Machine-learning estimates, not calculations

When Cs(111) [Im-3m]/RbLaS2(0001) [R-3m] is calculated with surrogate r2SCAN+rVV10 (remark: this method failed a lab check: work of separation), the interface separation energy is 0.5 J m-2.
When Ta2Te3(20-1) [C2/m]/BaAu2O4(110) [I4_1/a] is calculated with surrogate r2SCAN+rVV10 (remark: this method failed a lab check: work of separation), the interface separation energy is 0.6 J m-2.